Surrogate-model predictions for known or invented materials:

With ML-r2SCAN+rVV10, we obtain for non-crystalline NbLaZrOx (Nb:La:Zr = 50:33:17) (remark: a learned potential made the glass) a density ρ of 5.37 g/cm^3.

Calculations on amorphous B64Zn30Si6 oxide with ML-r2SCAN+rVV10 (remark: a learned potential made the glass) yield a density ρ of 3.01 g/cm^3.